Estimates for ideal, clean interfaces

compound; method; work per unit area to separate the interface into two free surfaces [J m⁻²]
rhombohedral NiS(11-20) on a cubic Cu(110) substrate; ML-predicted r²SCAN+rVV10; 2.2